# Output of a DFT surrogate (not first-principles results)

Within ML-DFT-r2SCAN, a dilute Cr solute in Ti (P63/mmc) is found to have a heat of solution from its element of 0.58 eV.

An isolated Ga solute atom in Ir (Fm-3m, no. 225) was studied in ML-DFT-r2SCAN, where its heat of solution from its element equals -0.46 eV.